Estimated by a model fitted to DFT

Calculations on the Ag_Zn–Sr_Zn center in wurtzite zinc oxide with ML-estimated HSE06 hybrid DFT (remark: shallow levels aren't counted) yield a charge-state transition level (+1/0) referenced to the VBM of 0.27 eV.
With estimated HSE06 hybrid DFT, we obtain for As on B's site next to Zr on B's site in cubic BAs [F-43m] (remark: shallow levels aren't counted) a charge-state transition level (+2/+1) referenced to the VBM of 0.78 eV.
With ML-predicted HSE06 hybrid DFT, we obtain for Ca on Y's site next to Zn on Y's site in cubic Y2O3 [Ia-3] (remark: shallow levels aren't counted) a charge-state transition level (−1/−2) referenced to the VBM of 1.42 eV.
Calculations on the Ca_Ce–N_O center in ceria (CeO2) [Fm-3m, cubic] with ML-estimated HSE06 hybrid DFT (remark: shallow levels aren't counted) yield a charge-state transition level (−2/−3) referenced to the VBM of 2.18 eV.
With surrogate HSE06 hybrid DFT, we obtain for Lu on Al's site next to interstitial Al in alpha-Al2O3 [R-3c] (remark: shallow levels aren't counted) a charge-state transition level (+2/+1) referenced to the VBM of 5.9 eV.
Calculations on Mo on Ga's site next to Mo on Ga's site in beta-Ga2O3 [C2/m] with estimated HSE06 hybrid DFT (remark: shallow levels aren't counted) yield a charge-state transition level (+1/0) referenced to the VBM of 3.07 eV.
With ML-HSE06 hybrid DFT, we obtain for the Ca_Sn–Ni_i center in rutile tin dioxide (remark: shallow levels aren't counted) a charge-state transition level (+1/0) referenced to the VBM of 1.09 eV.
With estimated HSE06 hybrid DFT, we obtain for Ba on W's site next to Sr on W's site in 2H-WS2 [P63/mmc] (remark: shallow levels aren't counted) a charge-state transition level (−1/−2) referenced to the VBM of 0.94 eV.
With estimated HSE06 hybrid DFT, we obtain for the Mn_i–O_i center in 4H-silicon carbide [P63mc, hexagonal] (remark: shallow levels aren't counted) a charge-state transition level (+2/+1) referenced to the VBM of 0.83 eV.
With ML-HSE06 hybrid DFT, we obtain for C on O's site next to Na on Si's site in α-quartz SiO2 [P3221] (remark: shallow levels aren't counted) a charge-state transition level (+2/+1) referenced to the VBM of 2.5 eV.
With ML-predicted HSE06 hybrid DFT, we obtain for the Zn_W–N_i center in 2H-tungsten diselenide [P63/mmc, hexagonal] (remark: shallow levels aren't counted) a charge-state transition level (+1/0) referenced to the VBM of 0.13 eV.
Calculations on the Zr_Al–Al_i center in wurtzite aluminum nitride with estimated HSE06 hybrid DFT (remark: shallow levels aren't counted) yield a charge-state transition level (+2/+1) referenced to the VBM of 3.9 eV.